Calculated results with some random noise added

monoclinic HfO2 (space group P21/c), nearest-neighbour configuration of the S-on-O substitution and Mg on the Hf sublattice / approximate HSE06 / binding energy for Mg_Hf(-2) + S_O(0) → Mg_Hf–S_O(-2): 0.83 eV
zinc-blende GaAs, Cu on Ga's site next to interstitial Li / approximate HSE06 / binding energy for E_F pinned at the conduction band's bottom: 0.74 eV
diamond cubic Si (space group Fd-3m), germanium replacing a silicon atom beside an As_Si substitution / approximate HSE06 / binding energy for all-neutral constituents: 0.32 eV
InGaZnO4 (space group P2/m), complex of hafnium substituting for indium and a V_Zn vacancy, an ordered alloy / approximate HSE06 (remark: the host may rearrange around Hf_In–v_Zn(+1); the host may rearrange around v_Zn(0)) / stabilization energy of the pair in Hf_In(+1) + v_Zn(0) → Hf_In–v_Zn(+1): 0.24 eV